Compound  Space group  Case  Method  Remark  Formation energy ΔE_f with the Fermi level at the center of the bandgap [eV]
La3Au3Bi4  I-43d  Mg on La's site, in the growth that favours it most  ML-r2SCAN+rVV10 with HSE06 band edges  further charges may be stable  1.08